Machine-learning estimates, not calculations

* CoPt(101) [P4/mmm] covered by PdGa(111) [P213]: ML-estimated r2SCAN+rVV10 work of separation 3.08 J/m²
* ZrB12(110) [Fm-3m] covered by Ni3Se2(01-12) [R32]: ML-estimated r2SCAN+rVV10 work of separation 1.82 J/m²
* Bi12SiO20(110) [I23] covered by ZrRh3(110) [Pm-3m]: ML-estimated r2SCAN+rVV10 (remark: this method failed a lab check: work of separation) work of separation 2.41 J/m²
* Cu2CdSnTe4(001) [I-42m] covered by Rh2P(100) [Fm-3m]: ML-estimated r2SCAN+rVV10 (remark: this method failed a lab check: work of separation) work of separation 2.54 J/m²
* Fm-3m Cu(100) on Pm-3m Ca3SnO(100): ML-estimated r2SCAN+rVV10 (remark: this method failed a lab check: work of separation) work of separation 1.19 J/m²
* Pb(001) on Sr-ended SrSnO3(010) (orthorhombic perovskite structure): ML-estimated r2SCAN+rVV10 (remark: this method failed a lab check: a work of adhesion's change between two substrates) work of separation 0.48 J/m²
* P63/mmc Ti(0001) on Fm-3m Rb2S(111): ML-estimated r2SCAN+rVV10 (remark: this method failed a lab check: work of separation) work of separation 0.69 J/m²
* Pmn21 WTe2(001) on Fm-3m Rb2PtCl6(110): ML-estimated r2SCAN+rVV10 (remark: this method failed a lab check: work of separation) work of separation 0.2 J/m²
* Fm-3m Ag(110) on Im-3m Ta(100): ML-estimated r2SCAN+rVV10 work of separation 3.24 J/m²
* BaTe(100) [Fm-3m] covered by Ta3Al2C(100) [P4132]: ML-estimated r2SCAN+rVV10 (remark: this method failed a lab check: work of separation) work of separation 1.57 J/m²
* CoGa(110) [Pm-3m] covered by Re(10-10) [P63/mmc]: ML-estimated r2SCAN+rVV10 work of separation 4.08 J/m²
* Pnma SnSe(100) on Pm-3m CsBr(110): ML-estimated r2SCAN+rVV10 work of separation 0.31 J/m²
* Mo(110)–AlN(11−20) (wurtzite type) interface: ML-estimated r2SCAN+rVV10 (remark: this method failed its lab check) work of separation 2.53 J/m²
* BaMg2As2(0001) [P-3m1] covered by Li(110) [Im-3m]: ML-estimated r2SCAN+rVV10 (remark: this method failed a lab check: work of separation) work of separation 0.96 J/m²
* LaRhO3(110) [Pnma] covered by ZrSi2(001) [Cmcm]: ML-estimated r2SCAN+rVV10 (remark: this method failed a lab check: work of separation) work of separation 2.84 J/m²
* Ti(10-10) [P63/mmc] covered by LaZn(111) [Pm-3m]: ML-estimated r2SCAN+rVV10 work of separation 2.91 J/m²
* CaCd2As2(10-11) [P-3m1] covered by WC(10-10) [P-6m2]: ML-estimated r2SCAN+rVV10 (remark: this method failed a lab check: work of separation) work of separation 1.28 J/m²
* Nb(100) [Im-3m] covered by Cr2AlC(0001) [P63/mmc]: ML-estimated r2SCAN+rVV10 work of separation 4.59 J/m²
* P6/mmm LaGa2(10-12) on P6222 TaGe2(0001): ML-estimated r2SCAN+rVV10 work of separation 2.4 J/m²
* Ba4Sb2O(101) [I4/mmm] covered by MnIr(112) [P4/mmm]: ML-estimated r2SCAN+rVV10 (remark: this method failed a lab check: work of separation) work of separation 1.66 J/m²
* Re(10-11) [P63/mmc] covered by FeSn(0001) [P6/mmm]: ML-estimated r2SCAN+rVV10 work of separation 4.82 J/m²
* TiAl(101) on Y2SiO5(001) (X2 oxyorthosilicate structure): ML-estimated r2SCAN+rVV10 (remark: this method failed a lab check: a work of adhesion's change between two substrates) work of separation 1.23 J/m²
* Fm-3m TiC(100) on Pm-3n V3Si(100): ML-estimated r2SCAN+rVV10 work of separation 3.08 J/m²
* Hf2S(10-10) [P63/mmc] covered by FeNi3(111) [Pm-3m]: ML-estimated r2SCAN+rVV10 work of separation 3.16 J/m²
* NaErS2(0001) [R-3m] covered by MoB2(10-11) [R-3m]: ML-estimated r2SCAN+rVV10 (remark: this method failed a lab check: work of separation) work of separation 1.12 J/m²
* Zn(0001) [P63/mmc] covered by LiTl(110) [Pm-3m]: ML-estimated r2SCAN+rVV10 work of separation 1.09 J/m²
* Pna21 CdP2(110) on R-3 ZnSnF6(01-12): ML-estimated r2SCAN+rVV10 work of separation 0.54 J/m²
* Y2O3(110) [Ia-3] covered by VRh3(110) [Pm-3m]: ML-estimated r2SCAN+rVV10 (remark: this method failed a lab check: work of separation) work of separation 2.6 J/m²
* HfO2(100) [Pca21] covered by YbPd(110) [Pm-3m]: ML-estimated r2SCAN+rVV10 (remark: this method failed a lab check: work of separation) work of separation 1.62 J/m²
* Pm-3m MgAg(100) on I-42d SiO2(100): ML-estimated r2SCAN+rVV10 (remark: this method failed a lab check: work of separation) work of separation 2.28 J/m²
* In(101) [I4/mmm] covered by Zr5Si3(10-10) [P63/mcm]: ML-estimated r2SCAN+rVV10 work of separation 2.68 J/m²
* NiF2(100) [P42/mnm] covered by TiSe2(0001) [P-3m1]: ML-estimated r2SCAN+rVV10 (remark: this method failed a lab check: work of separation) work of separation 0.3 J/m²